In place of calculations or measurements, all entries below give a machine-learned model's estimate of what the named method would yield. Some random noise has been added.

For Cr on Mg's site next to S on O's site in MgO (Fm-3m), the ML-hybrid DFT (HSE06) binding energy (> 0 is attractive) for neutral defects is 0.7 eV.
The table lists the ML-r2SCAN+rVV10 relaxed separation work (lower of the values for leaving the impurity on the film or on the substrate) for the Cu(111)/TiO2-terminated SrTiO3(001) (cubic perovskite structure) interface with an amount of aluminum equivalent to 0.20 ML (remark: this method failed a lab check: a work of adhesion's change between two substrates) as about 1.78 J m-2.
Entry for a complex of a B interstitial defect and a Mn interstitial defect in zinc blende GaP: ML-hybrid DFT (HSE06) binding energy (positive if they attract) (between neutral defects) = about 2.5 eV.
For the binding energy (positive if they attract) (between neutral defects) for a scandium–bromine defect pair (Sc<sub>i</sub>–Br<sub>O</sub>) in alpha-Al<sub>2</sub>O<sub>3</sub>, the ML-hybrid DFT (HSE06) value is about -1.49 eV.
Within the ML-DFT (r2SCAN) approximation, the segregation energy per atom (most stable interface position minus a position inside the semiconductor) for one platinum atom in an interstitial position at the junction of Ta and Si(110) (remark: an idealized interface) takes the value about -3.2 eV.
The binding energy of the complex (> 0 is attractive) for neutral defects for a Zr–Pd defect pair (Zr<sub>Ge</sub>–Pd<sub>i</sub>) in zinc-blende Si<sub>0.5</sub>Ge<sub>0.5</sub> (No. 216, modeled as an ordered alloy), according to ML-hybrid DFT (HSE06), is 2.6 eV.
